{"formula": "Ba2PO3", "sg": "I4/mmm", "xc": "ML-PBEsol with spin–orbit coupling", "intrinsic resistivity at 300 K [micro-ohm cm]": 46}
{"formula": "tetragonal CaZn6Ga2", "sg": "P4/mmm", "xc": "ML-r2SCAN meta-GGA", "intrinsic resistivity at 300 K [micro-ohm cm]": 12}
{"formula": "tetragonal Y3Mg2ZnSi9Ru3", "sg": "P-4", "xc": "ML-PBEsol with spin–orbit coupling", "intrinsic resistivity at 300 K [micro-ohm cm]": 79}
{"formula": "rhombohedral ZnIn6SbO12", "sg": "R-3", "xc": "ML-r2SCAN meta-GGA", "intrinsic resistivity at 300 K [micro-ohm cm]": 25}
{"formula": "tetragonal HfNb9Zn4Au3", "sg": "P4/mmm", "xc": "ML-PBEsol with spin–orbit coupling", "intrinsic resistivity at 300 K [micro-ohm cm]": 53}
{"formula": "AgSc", "sg": "Pm-3m", "xc": "ML-r2SCAN meta-GGA", "intrinsic resistivity at 300 K [micro-ohm cm]": 22}
{"formula": "rhombohedral Pb3Te2", "sg": "R-3m", "xc": "ML-r2SCAN meta-GGA", "intrinsic resistivity at 300 K [micro-ohm cm]": 72}
{"formula": "orthorhombic Al2Cu2Sn2PdRh", "sg": "Cmcm", "xc": "ML-r2SCAN meta-GGA", "intrinsic resistivity at 300 K [micro-ohm cm]": 13}
{"formula": "trigonal LiPdNi2Ge2", "sg": "P-3m1", "xc": "ML-r2SCAN meta-GGA", "intrinsic resistivity at 300 K [micro-ohm cm]": 15}
{"formula": "La14MgIn", "sg": "P4/mmm", "xc": "ML-r2SCAN meta-GGA", "intrinsic resistivity at 300 K [micro-ohm cm]": 140}
{"formula": "trigonal Mg2ZrN2", "sg": "P-3m1", "xc": "ML-r2SCAN meta-GGA", "intrinsic resistivity at 300 K [micro-ohm cm]": 16}
{"formula": "hexagonal Nb2InC (niobium indium carbide)", "sg": "P6_3/mmc", "xc": "ML-r2SCAN meta-GGA", "intrinsic resistivity at 300 K [micro-ohm cm]": 21}
{"formula": "tetragonal Fe3B2", "sg": "P4/mbm", "xc": "ML-r2SCAN meta-GGA", "intrinsic resistivity at 300 K [micro-ohm cm]": 23}
{"formula": "hexagonal Zr2PbO", "sg": "P6_3/mmc", "xc": "ML-r2SCAN meta-GGA", "intrinsic resistivity at 300 K [micro-ohm cm]": 36}
{"formula": "YIr2Al2", "sg": "I4/mmm", "xc": "ML-PBEsol with spin–orbit coupling", "intrinsic resistivity at 300 K [micro-ohm cm]": 19}
{"formula": "Tm4Pd4Sc3", "sg": "C2/c", "xc": "ML-DFT (PBEsol)", "intrinsic resistivity at 300 K [micro-ohm cm]": 149}
{"formula": "rhombohedral Li4Zr2GaAl", "sg": "R3m", "xc": "ML-r2SCAN meta-GGA", "intrinsic resistivity at 300 K [micro-ohm cm]": 52}
{"formula": "tetragonal Y5Bi3C4", "sg": "P4/mbm", "xc": "ML-r2SCAN meta-GGA", "intrinsic resistivity at 300 K [micro-ohm cm]": 68}
{"formula": "hexagonal AuSc4N3", "sg": "P6_3/mmc", "xc": "ML-DFT (PBEsol)", "intrinsic resistivity at 300 K [micro-ohm cm]": 31}
{"formula": "hexagonal Sr2LaZn6", "sg": "P6/mmm", "xc": "ML-DFT (PBEsol)", "intrinsic resistivity at 300 K [micro-ohm cm]": 50}
{"formula": "hexagonal TaMo3N6", "sg": "P6_3/mcm", "xc": "ML-r2SCAN meta-GGA", "intrinsic resistivity at 300 K [micro-ohm cm]": 102}
{"formula": "trigonal ErSiNi3AsP", "sg": "P3m1", "xc": "ML-r2SCAN meta-GGA", "intrinsic resistivity at 300 K [micro-ohm cm]": 23}
{"formula": "tetragonal Y2SnSe", "sg": "I4_1/amd", "xc": "ML-r2SCAN meta-GGA", "intrinsic resistivity at 300 K [micro-ohm cm]": 36}
{"formula": "tetragonal Pd3As", "sg": "P4_2/n", "xc": "ML-DFT (PBEsol)", "intrinsic resistivity at 300 K [micro-ohm cm]": 38}